Machine-learning estimates for real and hypothetical materials (not simulated directly)

ML-r²SCAN predicts that NbFe2Pd6 (C2/m) has a maximum Drude plasma frequency of 3.89 eV.